Estimated by a model fitted to DFT

compound	symmetry	case	method	remark	result
monoclinic ZrO2	P21/c	first-neighbour pair formed by As occupying one O site and interstitial Fe	ML-estimated HSE06	-	binding energy in the neutral charge state 2.09 eV
monoclinic HfO2	-	Be on the Hf site paired with the Hf vacancy	ML-HSE06	-	fixed-charge binding energy for Be_Hf(-1) + v_Hf(0) → Be_Hf–v_Hf(-1) 1.45 eV
Hf0.5Zr0.5O2 in hafnia's polar orthorhombic form, with Hf and Zr in alternate (001) planes	-	one Y atom in place of a host Hf atom directly beside O at an interstitial site	ML-HSE06	shallow levels aren't counted	transition level above valence band (+1/-1) 1.16 eV
3C-SiC	-	interstitial cobalt paired with a N_i interstitial	surrogate HSE06	shallow levels aren't counted	transition level below conduction band (+2/+1) 1.83 eV
wurtzite AlN	-	nearest-neighbour configuration of Ca substituting for Al and Na on the Al sublattice	ML-predicted HSE06	shallow levels aren't counted	ε(+2/+1) above the valence band maximum 0.12 eV
Ge	Fd-3m	Ga migration by the vacancy mechanism, diamond-cubic, on Ge's site, paired with a vacancy of Ge, charge 0	ML-r2SCAN	-	long-range migration barrier 0.92 eV
alpha-quartz SiO2	P3221	As at a Si site next to Ba at a Si site	ML-estimated HSE06	-	binding energy with the Fermi level at mid-gap 2.59 eV
InGaZnO4	P2/m	one Zr atom in place of a host In atom adjacent to substitutional Si on the Ga site, an ordered alloy	ML-estimated HSE06	-	binding energy at E_F = mid-gap -0.16 eV
wurtzite ZnO	-	Cd on Zn's site next to interstitial Na	estimated HSE06	-	binding energy at E_F = the conduction band's bottom 0.11 eV